Crystal & Space group & Theory & Estimated energy gap [eV] \\
\hline
MgTi2 & R-3m & ML-r²SCAN & 0.00 \\